Predictions of a model fitted to DFT for real and hypothetical materials.

According to ML-r2SCAN+U, NiMn2(AsO4)2 (space group P-1) (300 K) has a kL (no isotope scattering) of 4.6 W/mK. At the ML-HSE06 with spin–orbit coupling level, SiGe (Ge fraction 0.71875)/AlGaAs (Al fraction 0.5625), strained to Ge (110) (remark: this method failed a lab check) shows a VBO (Si0.28125Ge0.71875 relative to Al0.5625Ga0.4375As) of 0.75 eV. At the ML-r2SCAN level, amorphous Ta52As48 oxynitride with 31% N (remark: a learned potential made the glass) shows a predicted bandgap with tail states of 2.40 eV. At the ML-r2SCAN level, sodium in silver at 400 K shows an intergranular segregation free energy of -0.30 eV. At the ML-HSE06 level, CuTiO3 (space group P-62m) shows a predicted band gap of 2.55 eV. At the ML-r2SCAN level, La5Cu4As4O4Cl2 (space group I4/mmm) shows a shear modulus G of 40.1 GPa. According to ML-r2SCAN+rVV10, bilayer Os2PTe2 (remark: this method failed a lab check) has a work of separation of 0.452 J m-2. At the ML model of a dielectric-dependent hybrid with spin–orbit coupling level, Ba0.5Ca0.5Hf0.25Ti0.75O3/FrNbO3, strained to AgNbO3 (001) (remark: this method failed a lab check) shows a VBO (Ba0.5Ca0.5Hf0.25Ti0.75O3 relative to FrNbO3) of -0.15 eV. At the ML-r2SCAN+rVV10 level, the neutral Se vacancy in hafnium selenide HfSe5 (space group Cmcm) (Se-rich conditions) shows a defect formation energy of 0.79 eV. At the ML-r2SCAN level, Ge4B4O7Se4H2 (space group C2/m) shows an incompressibility of 20.0 GPa. According to ML-r2SCAN+rVV10, amorphous 44.7Ta2O5·17.9Nb2O5·19.5TiO2·17.9ZrO2 (remark: a learned potential made the glass) has a formation energy of -3.07 eV per atom. At the ML-r2SCAN+rVV10 level, the (101) surface plane of cesium manganese phosphide CsMnP (space group P4/nmm) shows an IP of 2.33 eV. At the ML-r2SCAN+rVV10 level, the (111) surface of CsSrP (space group P4/nmm) shows an E_surf of 0.40 J m-2. According to ML-HSE06 with spin–orbit coupling, GaAs0.0625Sb0.9375/In0.25Al0.75As0.75Sb0.25 on InP(001) (remark: this method failed a lab check) has a CBO (In0.25Al0.75As0.75Sb0.25 relative to GaAs0.0625Sb0.9375) of 0.03 eV. At the ML-r2SCAN+rVV10 level, the (100) surface of HgCaTe2 (space group Pnma) shows an IP of 5.47 eV. At the ML-r2SCAN level, the (10-13) surface plane of GaMo2B4P (space group P-6m2) shows an E_surf of 1.67 J m-2.